Estimates for ideal, clean interfaces

| compound | theory | work of separation (WoS) [J/m2] |
|---|---|---|
| P4/nmm AgLaOS(001) on Pnma BaBr2(001) | surrogate r2SCAN+rVV10 | 0.8 |
| Fm-3m Pd(111) on Fm-3m Ag(111) | surrogate r2SCAN+rVV10 | 3 |
| K2PtCl6 (110) on top of LiZnN (110) | surrogate r2SCAN+rVV10 | 0.69 |
| Ba2PCl (0001) on top of AlO2H (100) | surrogate r2SCAN+rVV10 | 0.28 |